At the ML-r2SCAN meta-GGA level, a (021)-oriented Sr7Ge3N2 surface (Cmmm, No. 65) shows a specific surface energy of 0.61 J/m².

At the ML-r²SCAN+rVV10 level, a (201)-oriented Sc6Zr2O surface (C2/m, No. 12) shows a specific surface energy of 1.56 J/m².

According to ML-r²SCAN+D4, a (112)-oriented Ga4Co5SnBi3Te4 surface (P-4m2, No. 115) has a specific surface energy of 0.75 J/m².

At the ML-r2SCAN meta-GGA level, a (10-10)-oriented V2MoC3 surface (P-6m2, No. 187) shows a specific surface energy of 2.86 J/m².

According to ML-r2SCAN meta-GGA, a (010)-oriented Mg2InSbN4 surface (Pmn21, No. 31) has a specific surface energy of 1.27 J/m².

At the ML-r2SCAN meta-GGA level, a (100)-oriented RuCo4 surface (Pnnm, No. 58) shows a specific surface energy of 2.42 J/m².

At the ML-r2SCAN meta-GGA level, a (010)-oriented Ag2ZnSnTe3S surface (Cm, No. 8) shows a specific surface energy of 0.33 J/m².

According to ML-r2SCAN meta-GGA, a (10-13)-oriented La2Nb3Co9Si7 surface (P63mc, No. 186) has a specific surface energy of 2.04 J/m².

According to ML-r2SCAN meta-GGA, a (001)-oriented TlMoO3 surface (Pm-3m, No. 221) has a specific surface energy of 0.67 J/m².

At the ML-r²SCAN+rVV10 level, a (310)-oriented SrCaS2 surface (Fd-3m, No. 227) shows a specific surface energy of 0.77 J/m².

According to ML-r2SCAN meta-GGA, a (100)-oriented Co3In6Ti surface (P21/m, No. 11) has a specific surface energy of 0.78 J/m².

At the ML-r²SCAN+rVV10 level, a (001)-oriented Sr2Mg2Bi3 surface (C2/m, No. 12) shows a specific surface energy of 0.59 J/m².

At the ML-r2SCAN meta-GGA level, a (101)-oriented ScNiPdSi3 surface (I4/mmm, No. 139) shows a specific surface energy of 1.54 J/m².

According to ML-r2SCAN meta-GGA, a (221)-oriented PaZn3 surface (Pm-3m, No. 221) has a specific surface energy of 1.44 J/m².

According to ML-r2SCAN meta-GGA, the (010) surface of MnSn2 (Fddd) has a specific surface energy of 0.68 J/m².

At the ML-r²SCAN+rVV10 level, a (22-1)-oriented Ti2PtSe6 surface (C2/m, No. 12) shows a specific surface energy of 0.37 J/m².